None of the values below was calculated or measured; each is a machine-learned estimate of what the named method would yield. Some random noise has been added.

For As occupying one Ge site with substitutional H on the Si site as its nearest neighbour in SiGe (F-43m), we find the surrogate HSE06 neutral-state binding energy to be 1.97 eV.
Surrogate HSE06 predicts the vacancy-dopant cluster binding energy (amount by which the neutral cluster lies below all its isolated neutral parts) for the TeN3V complex in Si (Fd-3m) to be about 11.1 eV.
This section concerns one Ti atom in an interstitial position adjacent to Cl at an interstitial site in germanium, whose pair binding energy (energy of the isolated neutral defects minus that of the neutral pair) in surrogate HSE06 is 0.3 eV.
Based on surrogate HSE06, the attachment energy (one extra neutral interstitial joining a neutral cluster, positive if bound) for the defect in Ge made by adding an extra Ni atom between lattice sites to the dopant-decorated vacancy BeV is estimated at about 2.7 eV.
If you need the binding energy for the first-neighbour pair formed by Zn on the Si sublattice and a single Sb atom replacing Si in Si (remark: all defects neutral), surrogate HSE06 gives 2.1 eV.
The surrogate HSE06 result for the pairwise binding energy of Br substituting for Si paired with the Ti-on-Si substitution at nearest-neighbour distance in Si (Fd-3m) (remark: all defects neutral) is 1.7 eV.
This section concerns the defect in silicon made by adding an interstitial Cu atom to a monovacancy with one Be substituted in its first shell, whose incremental binding energy (separate cluster and interstitial minus the combined complex, all neutral) in surrogate HSE06 is about 3.5 eV.
Note on the Cl interstitial held at the vacancy-centred Mg3V cluster in Ge: interstitial trapping energy (energy before capture minus energy after, neutral charge states throughout) with surrogate HSE06 is 4.47 eV.
